These calculated values have been blurred a little, so none is exact

compound  space group  system  functional  remark  result
wurtzite ZnO  -  complex formed by Cu replacing Zn and Si replacing Zn  approximate HSE06  -  binding energy (positive if they attract) (Fermi level at mid-gap) 0.44 eV
alpha-quartz SiO$_2$  P3$_2$21, No. 154  complex formed by a F interstitial defect and a F interstitial defect  approximate HSE06  F_i can rearrange into a lower defect  binding energy (positive if they attract) (F_i(-1) + F_i(-1) → F_i–F_i(-2)) -0.53 eV
baddeleyite-type HfO$_2$  -  complex formed by Si replacing Hf and W replacing Hf  approximate HSE06  some electrons of Si_Hf(-2) may be the host's own  binding energy (positive if they attract) (Si_Hf(-2) + W_Hf(-1) + e⁻ → Si_Hf–W_Hf(-4)) -0.31 eV
wurtzite GaN  P6$_3$mc, No. 186  complex formed by C replacing Ga and a Ga vacancy defect  approximate HSE06  -  binding energy (positive if they attract) (C_Ga(+1) + v_Ga(-1) → C_Ga–v_Ga(0)) 2.27 eV
diamond cubic Si  -  complex formed by a substitutional B dopant and a substitutional In dopant  approximate HSE06  -  binding energy (positive if they attract) (B_Si(-1) + In_Si(0) + h⁺ → B_Si–In_Si(0)) 0.68 eV
ZrSiO$_4$  I4$_1$/amd, No. 141  complex formed by F replacing O and a Zr vacancy defect  approximate HSE06  v_Zr(-4) may not be converged  binding energy (positive if they attract) (Fermi level at mid-gap) 2.16 eV
cubic Y2O3  Ia-3  N on O's site next to interstitial H  approximate HSE06  the host may rearrange around N_O–H_i(+5); N_O–H_i(+5) may not be converged  binding energy (positive if they attract) (Fermi level at the host's own trapped hole's level) -1.04 eV
theta-Al2O3  C2/m  Hf on Al's site next to Si on Al's site  approximate HSE06  -  binding energy (positive if they attract) (Fermi level at the valence band's top) -0.03 eV
rutile GeO2  P42/mnm  interstitial H next to interstitial H  approximate HSE06  -  binding energy (positive if they attract) (H_i(+1) + H_i(+1) → H_i–H_i(+2)) -0.07 eV
monoclinic ZrO$_2$  P2$_1$/c, No. 14  complex formed by Hf replacing Zr and a F interstitial defect  approximate HSE06  Hf_Zr–F_i can rearrange into a lower defect; the host may rearrange around F_i(0); F_i can rearrange into a lower defect  binding energy (positive if they attract) (between neutral defects) -0.67 eV
zinc-blende GaP  F-43m  interstitial H next to interstitial H  approximate HSE06  -  binding energy (positive if they attract) (Fermi level at mid-gap) 1.78 eV
β-Ga$_2$O$_3$  C2/m, No. 12  complex formed by N replacing O and a H interstitial defect  approximate HSE06  -  binding energy (positive if they attract) (N_O(+1) + H_i(+1) → N_O–H_i(+2)) -0.43 eV
β-Si$_3$N$_4$  -  complex formed by Ge replacing Si and a N vacancy defect  approximate HSE06  -  binding energy (positive if they attract) (Ge_Si(0) + v_N(-2) → Ge_Si–v_N(-2)) 1.82 eV
HfSiO4  I41/amd  P on Si's site next to a vacancy of Si  approximate HSE06  P_Si–v_Si(-3) may not be converged; P_Si–v_Si can rearrange into a lower defect; v_Si(-4) may not be converged; v_Si can rearrange into a lower defect  binding energy (positive if they attract) (P_Si(+1) + v_Si(-4) → P_Si–v_Si(-3)) 0.23 eV
2H-MoS2  P63/mmc  C on S's site next to P on S's site  approximate HSE06  -  binding energy (positive if they attract) (C_S(0) + P_S(-1) → C_S–P_S(-1)) 0.82 eV
3C-SiC  F-43m  N on C's site next to interstitial H  approximate HSE06  -  binding energy (positive if they attract) (Fermi level at the valence band's top) -0.25 eV
C  Fd-3m  S on C's site next to Si on C's site  approximate HSE06  -  binding energy (positive if they attract) (S_C(+2) + Si_C(0) → S_C–Si_C(+2)) -0.32 eV
zinc-blende GaAs  F-43m  C on As's site next to Cu on Ga's site  approximate HSE06  -  binding energy (positive if they attract) (C_As(-1) + Cu_Ga(-1) → C_As–Cu_Ga(-2)) -0.79 eV